Machine-learning estimates, not calculations

formula, functional, remark, interfacial work of separation [J/m²]
HfSiS(001) covered by WB₂(0001), surrogate r2SCAN+rVV10, -, 2.5
Fm-3m La(110) on Im-3m Cr(100), surrogate r2SCAN+rVV10, -, 2.2
Sb₂TeSe₂(0001) covered by TiB₂(0001), surrogate r2SCAN+rVV10, this method failed a lab check: work of separation, 2.9
SiC(110) [F-43m] covered by Bi(0001), surrogate r2SCAN+rVV10, this method failed a lab check: work of separation, 1.1
MnTe(10-10) covered by WSi₂(101), surrogate r2SCAN+rVV10, this method failed a lab check: work of separation, 1.2
Ni₂Ge(101) covered by Tm(0001), surrogate r2SCAN+rVV10, -, 3.7
B(10-11) covered by Cu₃Al(100), surrogate r2SCAN+rVV10, this method failed a lab check: work of separation, 3.4
Sr₃SiO(100) covered by tetragonal ZrO₂(100), surrogate r2SCAN+rVV10, -, 1.1